Estimates for ideal, clean interfaces

According to surrogate r²SCAN+rVV10, K3AuO(110) [Pm-3m] on Sr3GeO(100) [Pnma] has a work of interfacial separation of 1.4 J m-2.

According to surrogate r²SCAN+rVV10, P6/mmm ScB2(0001) on Fm-3m Th(111) has a work of interfacial separation of 4.8 J m-2.

According to surrogate r²SCAN+rVV10, TiSe(10-10) [P6_3/mmc] on Cu2CdSiSe4(110) [Pmn2_1] (remark: this method failed a lab check: work of separation) has a work of interfacial separation of 0.3 J m-2.

According to surrogate r²SCAN+rVV10, Cr(110) on a Ga2O3(010) (β-gallia type) substrate (remark: this method failed a lab check: a work of adhesion's change between two substrates) has a work of separation (WoS) of 3.1 J m-2.

At the surrogate r²SCAN+rVV10 level, Ni3S2(21-31) [R32] on RbTmO2(10-14) [R-3m] (remark: this method failed a lab check: work of separation) shows a work of interfacial separation of 0.6 J m-2.

At the surrogate r²SCAN+rVV10 level, P63/mmc CuS(0001) on Fd-3m Si(100) (remark: this method failed a lab check: work of separation) shows a work of interfacial separation of 1.9 J m-2.

According to surrogate r²SCAN+rVV10, AlSb(100) [F-43m] on CoO(100) [Fm-3m] has a work of interfacial separation of 1.3 J m-2.

At the surrogate r²SCAN+rVV10 level, Ti3Al(0001) [P6_3/mmc] on SrPd2(111) [Fd-3m] shows a work of interfacial separation of 2.6 J m-2.

According to surrogate r²SCAN+rVV10, LaRh(001) [Cmcm] on WS2(0001) [P6_3/mmc] (remark: this method failed a lab check: work of separation) has a work of interfacial separation of 1.1 J m-2.

At the surrogate r²SCAN+rVV10 level, MnIr(101) [P4/mmm] on Cu3Au(111) [Pm-3m] shows a work of interfacial separation of 3.6 J m-2.

According to surrogate r²SCAN+rVV10, P63/mmc V2GaC(0001) on R-3m B6P(0001) (remark: this method failed a lab check: work of separation) has a work of interfacial separation of 5.4 J m-2.

According to surrogate r²SCAN+rVV10, Al(110) [Fm-3m] on Sb2Se3(101) [Pnma] (remark: this method failed a lab check: work of separation) has a work of interfacial separation of 0.7 J m-2.